Machine-learning estimates, not calculations

Q: What does estimated r2SCAN+rVV10 give for I4/mcm Mo5Si3(100) on Fm-3m Th(100)?
A: The work of interfacial separation is 3.39 J m-2.

Task: estimate the estimated r2SCAN+rVV10 result for Pb(111) on N-ended MoN(11−20) (δ-MoN structure) (remark: this method has passed no lab check, and failed one on pairs that react).
Answer: work of separation (WoS) 0.76 J m-2

Task: estimate the estimated r2SCAN+rVV10 result for P-3m1 ZrTe2(0001) on Imm2 SrSi6N8(010) (remark: this method failed a lab check: work of separation).
Answer: work of interfacial separation 0.26 J m-2

Q: What does estimated r2SCAN+rVV10 give for cubic LaZn(110)/α-Ti<sub>3</sub>AlC<sub>2</sub>(0001)?
A: The work of interfacial separation is 2.7 J m-2.

Task: estimate the estimated r2SCAN+rVV10 result for cubic strontium zirconate (110)/hexagonal SrCuAs(10-12).
Answer: work of interfacial separation 1.35 J m-2

Q: What does estimated r2SCAN+rVV10 give for tetragonal Ir<sub>3</sub>Si(001)/chalcopyrite CaGeN<sub>2</sub>(110) (remark: this method failed a lab check: work of separation)?
A: The work of interfacial separation is 2.66 J m-2.

Task: estimate the estimated r2SCAN+rVV10 result for rhombohedral indium fluoride (0001)/chalcopyrite-type CuPN<sub>2</sub>(100).
Answer: work of interfacial separation 1.05 J m-2

Task: estimate the estimated r2SCAN+rVV10 result for titanium disilicide (111) [Fddd]/trigonal titanium ditelluride (0001).
Answer: work of interfacial separation 0.52 J m-2

Task: estimate the estimated r2SCAN+rVV10 result for cubic cobalt disilicide (111)/C15 MgCu<sub>2</sub>(111).
Answer: work of interfacial separation 2.98 J m-2

Task: estimate the estimated r2SCAN+rVV10 result for orthorhombic chrome carbide (001)/monoclinic Sr<sub>2</sub>Ru<sub>3</sub>O<sub>10</sub>(10-1).
Answer: work of interfacial separation 4.42 J m-2

Task: estimate the estimated r2SCAN+rVV10 result for P2/c ScNbO4(010) on P21/c Sr2B2O5(100).
Answer: work of interfacial separation 0.82 J m-2

Q: What does estimated r2SCAN+rVV10 give for Imm2 Cu2GeTe3(101) on P-62m CaAgP(0001) (remark: this method failed a lab check: work of separation)?
A: The work of interfacial separation is 0.89 J m-2.